Task: estimate the ML-r2SCAN+rVV10 result for the (11-21) surface of InI3 in P-3c1.
Answer: surface energy 0.18 J m⁻²

Task: estimate the ML-r2SCAN meta-GGA result for the (110) face of TiV5Fe6 in Pbam, no. 55.
Answer: surface energy 2.51 J m⁻²

Task: estimate the ML-r2SCAN meta-GGA result for the (011) face of Ca8La4Cu9Si3 in P2/m, no. 10.
Answer: surface energy 0.78 J m⁻²

Q: What does ML-r2SCAN meta-GGA give for the (310) face of LiSr4B3P6 in Im-3m, no. 229?
A: The surface energy is 0.70 J m⁻².

Q: What does ML-r2SCAN meta-GGA give for the (12-3) surface of Ni2CaGeO4 in P2/c?
A: The surface energy is 0.66 J m⁻².

Q: What does ML-r2SCAN meta-GGA give for the (610) surface of Ca3MoN4 in Pbca?
A: The surface energy is 1.02 J m⁻².

Task: estimate the ML-r2SCAN+rVV10 result for the (211) surface of Ca6MgSnP4N2 in I-42d.
Answer: surface energy 1.07 J m⁻²

Task: estimate the ML-r2SCAN meta-GGA result for the (115) face of SrHf3As6 in P4/mmm, no. 123.
Answer: surface energy 0.70 J m⁻²

Task: estimate the ML-r2SCAN+rVV10 result for the (10-11) face of Ge3O8 in R-3, no. 148.
Answer: surface energy 1.02 J m⁻²

Task: estimate the ML-r2SCAN meta-GGA result for the (21-31) face of RbAg2Au3 in P6/mmm, no. 191.
Answer: surface energy 0.69 J m⁻²

Q: What does ML-r2SCAN meta-GGA give for the (111) face of La2BC in Cmcm, no. 63?
A: The surface energy is 0.66 J m⁻².

Q: What does ML-r2SCAN meta-GGA give for the (10-10) face of SrGe4O9 in P321, no. 150?
A: The surface energy is 1.17 J m⁻².